Surrogate-model predictions

formula; case; theory; remark; E(2+/1+) - E_VBM [eV]
monoclinic HfO₂; B_Hf-Liᵢ; estimated hybrid DFT (HSE06); shallow levels aren't counted; 0.39